These calculated values have been blurred a little, so none is exact.

The approximate HSE06 functional places the association energy for neutral defects (positive means attraction) for the aluminum–vacancy complex (Al_Si–V_N) in Si2N2O (Cmc2_1) (remark: Al_Si–v_N can rearrange into a lower defect; v_N(0) can rearrange into a lower defect; v_N can rearrange into a lower defect) at about 3.7 eV.
For the germanium–vacancy complex (Ge_C–V_C) in cubic diamond (C), the approximate HSE06 association energy for neutral defects (positive means attraction) is 6.3 eV.
For the aluminum–tin complex (Al_Ga–Sn_Ga) in GaN, the association energy for neutral defects (positive means attraction) expected from approximate HSE06 is -0.19 eV.
The short answer is that the approximate HSE06 association energy for neutral defects (positive means attraction) for Al on In's site next to N on O's site in bixbyite In2O3 (Ia-3) is -0.01 eV.
